Estimated by a model fitted to DFT

compound	case	theory	pairing energy (> 0 is attractive) for (Y_{Hf}–N_{i})^• formed from Y_{Hf}′ + N_{i}^•• [eV]
monoclinic HfO2	nitrogen–yttrium complex (N_{i}–Y_{Hf})	ML-estimated HSE06	0.77